These calculated values have been blurred a little, so none is exact.

According to approximate HSE06 + SOC, the hole barrier from the first layer into the second for the ZnSeTe (Te content 68.75%)/indium phosphide heterojunction (substrate: InP(110)) equals about 0.22 eV.
We consider the cubic lanthanum nitride (100)/cubic titanium nickel tin (100) heterojunction, for which the approximate r²SCAN+rVV10 with HSE06 band edges valence offset (film less substrate) is about -0.06 eV.
As for a defect pair of an As dopant on a Si site and a N interstitial in 4H-carborundum (P63mc) (remark: N_i can rearrange into a lower defect), the binding energy (positive if they attract) (As_Si(+1) + N_i(-1) → As_Si–N_i(0)) with approximate HSE06 hybrid DFT comes out at about 0.83 eV.
With approximate r²SCAN+rVV10 with HSE06 band edges, the electron barrier for Pm-3m HfRu(110) on F-43m AlSb(110) (remark: this method failed a lab check: a barrier's change between two metals on one substrate) is about 1.39 eV.
With approximate HSE06 hybrid DFT, the shift of the band offsets (Si0.5Ge0.5 less Si) for a substitutional C impurity (Ge or Si site) at the Si0.5Ge0.5-on-Si(110) interface (1.19 × 10¹⁴ atoms per square centimeter) (remark: the alloy is an ordered stand-in) is 0.0 eV.
For the lowest energy found relative to the nearest pair (charge 0, 3.73 Å apart) of a defect pair of a F dopant on an O site and a Lu dopant on a Hf site in monoclinic hafnium dioxide (P21/c), approximate r2SCAN meta-GGA yields about 0.34 eV.
Checked the approximate r²SCAN+rVV10 work of separation for indium(101)/Ta-terminated tantalum nitride (10−11) (tungsten carbide type) and got about 2.9 J/m².
With the approximate HSE06 hybrid DFT functional, the transition level below conduction band (0/-1) for a defect pair of a C dopant on an O site and an O vacancy defect in baddeleyite-type hafnium dioxide works out to 1.03 eV.
The hole barrier for a film of Pd2Ga on AlGaSb2(110) (remark: this method failed its lab check), according to approximate r²SCAN with HSE06 band edges, is about 0.5 eV.
For a vacancy of Si next to interstitial H in zinc-blende SiGe (F-43m, an ordered alloy), approximate HSE06 hybrid DFT gives the binding energy (positive if they attract) (Fermi level at the conduction band's bottom) as about 1.32 eV.
For the migration barrier (within the (0 0 1) plane) for Zn diffusing interstitially in aluminium nitride (AlN) (P63mc, wurtzite, charge state 0), the approximate r2SCAN meta-GGA value is 0.4 eV.
Entry for a film of C49-TiSi2 on silicon(111), with Pd segregated at the interface (remark: this method failed its lab check): approximate r²SCAN with HSE06 band edges hole barrier = about 0.68 eV.
The approximate HSE06 hybrid DFT number for the segregation energy (from the interior of In0.5Ga0.5P) of S replacing P at the interface between In0.5Al0.5P and the In0.5Ga0.5P(001) substrate (1.55 × 10¹⁴ atoms per square centimeter) is 0.01 eV.
In the case of a Ge vacancy defect in zincblende SiGe (alloy with ordered site occupancy) (remark: v_Ge(-1) can rearrange into a lower defect; v_Ge(-2) can rearrange into a lower defect), the transition level above valence band (-1/-2) from approximate HSE06 hybrid DFT is about 0.44 eV.
Note that the approximate r2SCAN meta-GGA binding energy (positive if they attract) (Ga_Si(-1) + P_Si(-1) → Ga_Si–P_Si(-2)) for a defect pair of a Ga dopant on a Si site and a P dopant on a Si site in quartz (silicon dioxide) (P3221) (remark: the host may rearrange around Ga_Si–P_Si(-2)) is -0.16 eV.
[approximate r2SCAN meta-GGA] The upper bound on the migration barrier (in all three dimensions) for Zr diffusing interstitially in lanthanum(III) oxide (La2O3) (P-3m1, hexagonal, charge state +4) is 2.45 eV.
